To the reader: each result here is what a machine-learned model estimates the named functional would give, not a calculation or measurement. Some random noise has been added.

In the surrogate r2SCAN description of interstitial Pt in the interfacial region of Er5Si3 (Mn5Si3 type)/Si(111) (remark: an idealized interface), the dopant segregation energy (positive if the dopant prefers the semiconductor interior to every interface site) is -3.5 eV.
The table lists the surrogate r2SCAN segregation energy per atom (most stable interface position minus a position inside the semiconductor) for an interface between ScGe (CrB type) and Si(001) containing the Al_Si substitutional defect (remark: an idealized interface) as -1.2 eV.
Checked the surrogate r2SCAN segregation energy (minimum dopant energy over interface sites minus its energy within the semiconductor) for an interface between amorphous Dy0.6Hf0.4O1.7 and SiGe3(001) containing one S atom in an interstitial position (remark: an idealized interface; a learned potential made the glass) and got -2.4 eV.
The dopant segregation energy (positive if the dopant prefers the semiconductor interior to every interface site) for an extra Zn atom between lattice sites sitting between the Sr5Ge3 (relaxed from COD 8101451) film and the SiGe(001) surface (remark: an idealized interface), according to surrogate r2SCAN, is -2.4 eV.
Q: What is the surrogate r2SCAN segregation energy (final minus initial energy as the dopant leaves the semiconductor interior for the best interface site) for one Ru atom in an interstitial position at the buried interface of Pb-covered Si(111) (remark: an idealized interface)? A: about -0.6 eV.
Checked the surrogate r2SCAN interface segregation energy (lowest-energy interface site minus semiconductor bulk site) for the ZrGe2/Ge(111) heterointerface hosting an interstitial O atom (remark: an idealized interface) and got -3.54 eV.
Property: best-site segregation energy (interface minus semiconductor interior); system: one Al atom in place of a host Si atom at the buried interface of PdSn3-covered Si(001) (remark: an idealized interface); surrogate r2SCAN value: -1.5 eV.
For the interface segregation energy (referenced to the dopant inside the semiconductor, negative if the best interface site attracts it) of the Te_Si substitutional defect at the junction of Ba and SiGe(110) (remark: an idealized interface), surrogate r2SCAN yields -3.3 eV.
In surrogate r2SCAN, the dopant segregation energy (best interface site relative to the semiconductor interior, negative if the interface is preferred) associated with one B atom in an interstitial position in the interfacial region of Zr5Ge3 (Mn5Si3 type)/Ge(110) (remark: an idealized interface) is -3.5 eV.
Note on an extra Mn atom between lattice sites placed at the ScPt (relaxed from COD 1523662)-on-SiGe(001) interface (remark: an idealized interface): interface segregation energy (referenced to the dopant inside the semiconductor, negative if the best interface site attracts it) with surrogate r2SCAN is -1.73 eV.
The bulk-to-interface segregation energy that surrogate r2SCAN assigns to S at a site normally held by Si at the Sn (white tin)/Si(110) interface (remark: an idealized interface) is -2.1 eV.
